A machine-learned model estimated all of the following values to approximate the stated functional; they are not calculations or measurements. Some random noise has been added.

For a system consisting of the Mnᵢ–Hᵢ complex in α-germanium, the ML-predicted HSE06 hybrid DFT pairing energy (neutral defects, > 0 is attractive) is 1.8 eV.
System: an interstitial Ti atom attached to a vacancy whose nearest neighbours include one N in Ge; functional: ML-predicted HSE06 hybrid DFT; neutral-interstitial binding energy: 4.4 eV.
For the pair binding energy (energy released on pairing) for neutral defects of the Zn(Ge)–Ti(Ge) complex in germanium, ML-predicted HSE06 hybrid DFT yields about 0.48 eV.
For the Ni–Sr complex (Ni_i–Sr_Ge) in diamond-cubic germanium (Fd-3m, no. 227), the ML-predicted HSE06 hybrid DFT complex binding energy (neutral defects, positive if bound) is about 2.1 eV.
For Si containing Co at an interstitial site attached to a cluster of one B substituted next to a vacancy (remark: all defects neutral), the binding energy of the added interstitial expected from ML-predicted HSE06 hybrid DFT is 4.4 eV.
In this work, the neutral-interstitial binding energy for the Mg2V cluster in Si with a single B interstitial attached at the ML-predicted HSE06 hybrid DFT level is 3.04 eV.
Property: pairing energy for neutral defects (positive = bound); system: a defect pair of interstitial Mo and Fe at a substitutional site in diamond cubic silicon (Fd-3m, No. 227); ML-predicted HSE06 hybrid DFT value: 2.2 eV.
The value we adopt for the ML-predicted HSE06 hybrid DFT binding energy E_b for neutral pair from neutral constituents (energy cost of separating the pair) of a defect pair of an interstitial cobalt atom and a beryllium dopant on a germanium site in zinc-blende SiGe (ordered alloy) is 1.70 eV.
